According to ML-hybrid DFT (HSE06), non-crystalline Al–La–Ta–Ge–O (24.5 at.% Al, 6 at.% La, 4.2 at.% Ta, 3 at.% Ge and 62.3 at.% O) (remark: a learned potential made the glass) has an estimated gap with tail states of 5.3 eV.
At the ML-DFT (r2SCAN) level, Y2Ga2Ba15 (No. 166) shows a bulk modulus of 11 GPa.
At the ML-r²SCAN+rVV10 level, CuInSeS (No. 25) shows a mean lattice thermal conductivity with one isotope of each element at 300 K by the Boltzmann equation in r2SCAN of 8 W/(m K).
At the ML model of a dielectric-dependent hybrid + spin-orbit coupling level, the interface of La0.5Bi0.5InO3 with Sr0.5Pb0.5ZrO3 (substrate: K0.5Ag0.5TaO3(001)) (remark: this method failed a lab check) shows an electron barrier from the first layer into the second of 0.2 eV.
At the ML-DD-RSH-CAM level, the Cu interstitial (Cu_i) in TlCd(NO2)3 (No. 146) (remark: further charges may be stable) shows a transition level above valence band (0/-1) of 4.7 eV.
According to ML-hybrid DFT (HSE06), a (13-1) slab of CsNaBe2F6 (No. 15) (from the bulk band edges) has an ionization potential of 10.1 eV.
At the ML-DFT (r2SCAN) level, Cs3InAs2Te2Se4 (P2/m) shows a bulk modulus of 16 GPa.
At the ML-r²SCAN+rVV10 level, Ag2Bi2Te7Mo3W3Se9 (R3m) shows a formation energy of -0.4 eV/atom.
At the ML-DFT (r2SCAN) level, the neutral Se vacancy (V_Se) in LiIn2BiSe (No. 129) (Se-rich) shows a formation energy of 3.0 eV.
At the ML-r²SCAN+U level, AlCo3Cr4O12 (No. 204) shows a bulk modulus of 243 GPa.
At the ML-DFT (r2SCAN) level, Y2Rh3In2 (Pn-3m) shows an estimated band gap of 0.0 eV.
At the ML-DFT (r2SCAN) level, a (001) slab of CsKLiBiO3 (No. 11) shows an ionization potential of 3.5 eV.